# Learned estimates of DFT results for known or invented materials (not simulated directly)

[ML-r²SCAN with HSE06 band edges] CaAu5/3C-SiC(110) contact (remark: this method failed a lab check): electron barrier = 0.5 eV
[ML-r²SCAN+rVV10] amorphous (SnO2)0.747(Ga2O3)0.099(ZnO)0.154 (remark: a learned potential made the glass): Young's modulus = 126 GPa
[ML-DFT (r2SCAN)] monoclinic Y2Ge2O7 (yttrium pyrogermanate) (C2/c), (1 1 0) surface plane: ionization potential = 7.0 eV
[ML-r²SCAN+U and HSE06] triclinic LiMnNbO5 (P1): electronic permittivity = 5.1
[ML-DFT (r2SCAN)] monoclinic Ag3Ir4MgPd2 (C2/c): estimated band gap = 0.0 eV
[ML-r²SCAN with HSE06 band edges] monoclinic AlNbO4 (aluminium niobate) (P2/c), native oxygen interstitial (remark: further charges may be stable): transition level above valence band (+1/0) = 1.3 eV
[ML-DFT (r2SCAN)] Ga4GeO8 (F-43m), (100) surface: ionization potential = 7.3 eV
[ML-HSE06 + SOC] interface of Si0.375Ge0.625 with Si0.5Ge0.5 on InP(001) (remark: this method failed a lab check): electron barrier from the first layer into the second = -0.1 eV